Surrogate-model predictions for known or invented materials (not calculations):

ML-r²SCAN+rVV10 with HSE06 band edges gives a hexagonal Co(0001)/cubic TiCoSb(110) Schottky contact (remark: this method failed a lab check) an n-type barrier height of 0.51 eV.

ML-r2SCAN meta-GGA gives an amorphous SiO2/HfO2 stack with an oxide layer whose cations are 75% samarium and 25% gadolinium (remark: a learned potential made the glass; this method failed a lab check; the HfO2 is largely crystalline) a ΔVth of -0.490 V.